compound, symmetry, case, theory, remark, result
Nb1 P1 Ti1, #62, -, ML-DFT (r2SCAN), -, energy of formation -1.13 eV per atom
InMo3O9, Cc, (010) surface, ML-r²SCAN+U, -, ionization potential 5.80 eV
In0.5Al0.5As0.0625P0.9375/InAlAs (12.5% In) heterostructure on a (001) GaAs substrate, -, -, ML-HSE06+SOC, this method failed a lab check, hole barrier from the first layer into the second -0.30 eV
NbRh3 on O-terminated diamond(110), -, -, ML-DFT (r2SCAN), -, interface energy 0.25 J/m²
Au1 Ga4 Mg5, #123, -, ML-DFT (r2SCAN), -, plasma frequency 8.84 eV
apatite-type Ca5V3O12F, -, -, ML-DFT (r2SCAN), -, energy of formation -3.22 eV per atom
film of strontium telluride (100) on Bi2TeO6(010), -, -, ML-r²SCAN+rVV10 with HSE06 band edges, -, valence offset (film less substrate) 1.99 eV
"SiCaOxNy glass (Si:Ca = 94:6, O:N = 63:37)", -, -, ML-r²SCAN+rVV10, a learned potential made the glass, formation energy -2.19 eV/atom
Ga3 Pt1, #63, (130) surface, ML-DFT (PBEsol), -, surface energy 0.88 J/m²
yttrium dodecaboride (110)/Cu4As2O(001) (I4/mmm) stack, -, -, ML-r²SCAN+rVV10 with HSE06 band edges, this method failed a lab check, electron barrier 0.47 eV
amorphous Sr63Hf27Bi10 oxide, -, -, ML-r²SCAN+rVV10, a learned potential made the glass, density 6.17 g/cm³
Ga0.69Si0.23Mg0.08O1.575 glass, -, -, ML-r²SCAN+rVV10, a learned potential made the glass, density 4.27 g/cm³
Ca1 Ga2, #227, -, ML-DFT (r2SCAN), -, bulk modulus 57 GPa
Cu3Au(111) on LaScO3(001) (orthorhombic perovskite structure), -, -, ML-r²SCAN+rVV10, this method failed a lab check, work of separation 1.13 J/m²
a-Sc0.6Sr0.4O1.3 on top of gallium nitride, -, -, ML-r²SCAN with hybrid band edges, a learned potential made the glass; this method failed a lab check, electron barrier 1.75 eV
Cu2CdSiSe4, Pmn21, interstitial C, "an ML model of the study of a defect (r²SCAN, against HSE06's band edges)", further charges may be stable, "defect's formation energy in mid-gap, under the growth that favours it 3.99 eV"